CaYGa3O7 [P21] by ML-r2SCAN -> electron Frohlich coupling 2.42